# Approximate values from a learned model for real and hypothetical materials (not first-principles results)

compound & symmetry & case & method & surface energy [J/m2] \\
\hline
CoSnSb(21-30) & P6₃mc & - & ML-r2SCAN+rVV10 & 0.95 \\
Zr₄C₂As(001) & Cmcm & - & ML-r²SCAN & 1.84 \\
Mg2Ti5Re11AgSn3 & Fmmm & (211) surface & ML-r²SCAN & 1.99 \\
rubidium ruthenate(010) & Pnma & - & ML-r²SCAN & 0.26 \\
Lu₂SbTe(01-111) & R-3m & - & ML-r2SCAN+rVV10 & 0.83 \\
CaIr₅(10-11) & P6/mmm & - & ML-r²SCAN & 2.13 \\
SrTi(AsO₄)₂(21-30) & P-3 & - & ML-r2SCAN+rVV10 & 0.74 \\
Y₃Mg₃₀Sc₂Al₆Rh₄(0001) & P-3 & - & ML-r2SCAN+rVV10 & 0.99 \\
SrCa₂O₃(01-12) & P-3m1 & - & ML-r²SCAN & 0.72 \\
Rb₃Cu₇PtSe₁₀(112) & I4/mcm & - & ML-r2SCAN+rVV10 & 0.38 \\
K₁₆Hg₃Te₈(0001) & R-3m & - & ML-r2SCAN+rVV10 & 0.23 \\
Bi₄Al₂S₉(0001) & P-3c1 & - & ML-r2SCAN+rVV10 & 0.31 \\